{"compound": "Na2U2BeSiO8F4", "space_group": "R3m, no. 160", "method": "ML-DFT (r2SCAN)", "remark": "without LO-TO splitting", "highest Γ-point phonon frequency [cm⁻¹]": 1108}
{"compound": "CsRbSnSiTe4", "space_group": "P2_1/c, no. 14", "method": "ML-r²SCAN+rVV10", "remark": "without LO-TO splitting", "highest Γ-point phonon frequency [cm⁻¹]": 380}
{"compound": "KSrBiHfO6", "space_group": "F-43m", "method": "ML-DFT (r2SCAN)", "remark": "without LO-TO splitting", "highest Γ-point phonon frequency [cm⁻¹]": 791}
{"compound": "Cs3SbF6", "space_group": "P2_1, no. 4", "method": "ML-r²SCAN0", "remark": "without LO-TO splitting", "highest Γ-point phonon frequency [cm⁻¹]": 519}
{"compound": "Ag3Ga2AlSe6", "space_group": "Pm, no. 6", "method": "ML-r²SCAN+rVV10", "remark": "without LO-TO splitting", "highest Γ-point phonon frequency [cm⁻¹]": 380}
{"compound": "Pb3H3AgMnO6", "space_group": "P213", "method": "ML-r²SCAN+U+rVV10", "remark": "without LO-TO splitting", "highest Γ-point phonon frequency [cm⁻¹]": 2732}
{"compound": "BiAsTe3", "space_group": "R3m, no. 160", "method": "ML-r²SCAN+rVV10", "remark": "without LO-TO splitting", "highest Γ-point phonon frequency [cm⁻¹]": 183}
{"compound": "AcSi2Ge3IrO14", "space_group": "P1, no. 1", "method": "ML-DFT (r2SCAN)", "remark": "without LO-TO splitting", "highest Γ-point phonon frequency [cm⁻¹]": 999}
{"compound": "K2Cd2(SO4)3", "space_group": "P212121", "method": "ML-DFT (r2SCAN)", "remark": "without LO-TO splitting", "highest Γ-point phonon frequency [cm⁻¹]": 1231}
{"compound": "TlCoF6", "space_group": "C2, no. 5", "method": "ML-r²SCAN+U", "remark": "without LO-TO splitting", "highest Γ-point phonon frequency [cm⁻¹]": 590}
{"compound": "Y6BiTh12", "space_group": "R-3, no. 148", "method": "ML-DFT (r2SCAN)", "remark": "without LO-TO splitting", "highest Γ-point phonon frequency [cm⁻¹]": 142}
{"compound": "RbNa3O2", "space_group": "Pm, no. 6", "method": "ML-DFT (r2SCAN)", "remark": "without LO-TO splitting", "highest Γ-point phonon frequency [cm⁻¹]": 412}
{"compound": "Cs3KNa2As2", "space_group": "P3m1", "method": "ML-DFT (r2SCAN)", "remark": "without LO-TO splitting", "highest Γ-point phonon frequency [cm⁻¹]": 179}
{"compound": "Ba2YInTe5", "space_group": "Cmc2_1, no. 36", "method": "ML-r²SCAN+rVV10", "remark": "without LO-TO splitting", "highest Γ-point phonon frequency [cm⁻¹]": 205}
{"compound": "TiPbO3", "space_group": "R-3", "method": "ML-r²SCAN+rVV10", "remark": "without LO-TO splitting", "highest Γ-point phonon frequency [cm⁻¹]": 697}
{"compound": "InAsO4", "space_group": "I41/amd", "method": "ML-DFT (r2SCAN)", "remark": "without LO-TO splitting", "highest Γ-point phonon frequency [cm⁻¹]": 921}
{"compound": "NaIr2Se3N2H3", "space_group": "P2_1/m, no. 11", "method": "ML-DFT (r2SCAN)", "remark": "without LO-TO splitting", "highest Γ-point phonon frequency [cm⁻¹]": 3286}
{"compound": "Mg2CdS3", "space_group": "Cmc2_1, no. 36", "method": "ML-DFT (r2SCAN)", "remark": "without LO-TO splitting", "highest Γ-point phonon frequency [cm⁻¹]": 350}
{"compound": "LiSCN", "space_group": "Pnma, no. 62", "method": "ML-r²SCAN+rVV10", "remark": "without LO-TO splitting", "highest Γ-point phonon frequency [cm⁻¹]": 2184}
{"compound": "NiGa5O8", "space_group": "F-43m", "method": "ML-DFT (r2SCAN)", "remark": "without LO-TO splitting", "highest Γ-point phonon frequency [cm⁻¹]": 677}
{"compound": "YRhO3", "space_group": "Pnma", "method": "ML-DFT (r2SCAN)", "remark": "without LO-TO splitting", "highest Γ-point phonon frequency [cm⁻¹]": 622}
{"compound": "Bi3ScO6", "space_group": "R-3", "method": "ML-r²SCAN0", "remark": "without LO-TO splitting", "highest Γ-point phonon frequency [cm⁻¹]": 652}
{"compound": "Mn2VO6", "space_group": "P21/c", "method": "ML-r²SCAN+U", "remark": "without LO-TO splitting", "highest Γ-point phonon frequency [cm⁻¹]": 779}
{"compound": "PbTi3O7", "space_group": "P21/m", "method": "ML-DFT (r2SCAN)", "remark": "without LO-TO splitting", "highest Γ-point phonon frequency [cm⁻¹]": 841}